Learned estimates of DFT results for possibly hypothetical materials

[ML-r2SCAN meta-GGA] cubic Zr₇NbN₈ [Fm3̄m, #225], (100) slab: E_surf = 1.56 J/m²
[ML-r2SCAN meta-GGA] tetragonal Zr₂Cu₂Sn [P4/mbm, #127], (111) slab: E_surf = 1.69 J/m²